Neural-network predictions (not first-principles results):

ZnZrBi (space group P4/nmm), (001) surface / ML-DFT (r2SCAN) / r²SCAN ΔE$_{ads}$(F): -0.5 eV
Nb, dilute Au dopant / ML-DFT (r2SCAN) / impurity solution energy relative to its pure element: -0.7 eV
(100) Zn$_2$SbN$_3$ surface (space group Imm2) / ML-r2SCAN+rVV10 / E$_{vac}$ − E$_{VBM}$: 5.5 eV
TiSn$_3$O$_8$ (space group Immm), Bi on the Sn site (Bi$_{Sn}$) / ML-r2SCAN with HSE06 band edges (remark: further charges may be stable) / ε(+/0) − E$_v$: 1.7 eV
Sc4GaSnO (space group Cmcm), O migration by the vacancy mechanism, path: the easiest / ML-r2SCAN on a learned potential's paths / diffusion energy barrier: 2.4 eV
a-Ge–As–Se (11 at.% Ge, 26 at.% As and 63 at.% Se) / an ML model of a learned potential / density: 4.1 g/cm³
ErAs on H-terminated diamond(111) / ML-DFT (r2SCAN) / interfacial energy γ: 0.3 J m-2
junction between InAsP (12.5% P) and AlGaSb (25% Al), strained to InAs (001) / ML-HSE06+SOC (remark: this method failed a lab check) / conduction band offset of Al$_{0.25}$Ga$_{0.75}$Sb with respect to InAs$_{0.875}$P$_{0.125}$: 1.1 eV
Nd$_2$BrF$_5$ (space group Immm) / ML-DFT (r2SCAN) (remark: 4f levels left out) / predicted band-gap energy: 5.6 eV
Sc$_5$Sn$_3$/O-terminated diamond(111) interface / ML-r2SCAN with HSE06 band edges (remark: this method failed a lab check) / φ$_{Bn}$: 3.8 eV
CdGa4P4O (space group R3m) / ML-r2SCAN and r2SCAN+rVV10 / static dielectric constant ε$_0$: 12
Ti$_6$IrPt$_5$ (space group C2/m) / ML-DFT (r2SCAN) / predicted band-gap energy: 0.0 eV
Ta$_2$AlC/BeTe(001) interface / ML-DFT (r2SCAN) / interfacial energy γ: 1.0 J m-2
BL WGeTe$_3$ / ML-r2SCAN+rVV10 (remark: this method failed a lab check) / work of adhesion: 0.32 J m-2
Ru (space group P6$_3$/mmc), dilute P dopant / ML-DFT (r2SCAN) / impurity solution energy relative to its pure element: 0.1 eV
(20-1) La$_6$YIn$_2$ surface (space group C2/m) / ML-DFT (r2SCAN) / E$_{vac}$ − E$_F$: 3.0 eV
(001) K$_2$MgHF$_3$ surface (space group Immm), from the bulk band edges / ML-DFT (r2SCAN) / E$_{vac}$ − E$_{VBM}$: 4.4 eV
TiTe$_2$ contact to PtSe$_2$ monolayer / ML-r2SCAN+rVV10 / work of separation without relaxation: 0.3 J m-2
Ru(0001)/valentinite-structured Sb$_2$O$_3$(100) interface / ML-r2SCAN+rVV10 with HSE06 band edges / φ$_{Bn}$: 1.2 eV
orthorhombic Bi$_2$SiO$_5$ (space group Cmc2$_1$), Bi_Si + Si_Bi antisite pair, charge: 0 / ML-DFT (r2SCAN) / E$_f$ (close antisite pair): 2.5 eV
TaCo (space group Pm-3m), neutral vacant Co site (Vac$_{Co}$), in the cobalt-rich limit / ML-DFT (r2SCAN) / formation energy E$_f$: 1.9 eV
CaRhAs (space group I4$_1$md) / ML-DFT (r2SCAN) / ρ(300 K): 53 μΩ-cm
Na3SrCa2F9 (space group Pnma) / ML-DFT (r2SCAN) / predicted band-gap energy: 7.5 eV
a-Y-Si-Al-O-N (cation ratio Y:Si:Al = 55:36:9, N/(N+O) = 0.17) / an ML model of a learned potential / density: 4.2 g/cm³